Estimated by a model fitted to DFT

| Compound | Method | Remark | Work of separation W_sep [J m⁻²] |
|---|---|---|---|
| tetragonal Hf2Si(001) on tetragonal Ba2SnO4(001) | ML-estimated r2SCAN+rVV10 | this method failed a lab check: work of separation | 1.42 |
| cubic CaSe(100) on rhombohedral perovskite CsGeI3(11-20) | ML-estimated r2SCAN+rVV10 | - | 0.23 |
| trigonal Tm2O2S(01-11) on tetragonal XeIF7(001) | ML-estimated r2SCAN+rVV10 | - | 0.47 |
| NaCl-type HgPo(110) on cubic NaCl(110) | ML-estimated r2SCAN+rVV10 | this method failed a lab check: work of separation | 0.24 |